Estimated by a model fitted to DFT

ML-estimated r²SCAN+rVV10 predicts that Sr2Sn(101) deposited on NaYS2(0001) has a work of separation of 0.84 J/m2.
ML-estimated r²SCAN+rVV10 predicts that FeAl6(001) deposited on Mo(100) has a work of separation of 4.44 J/m2.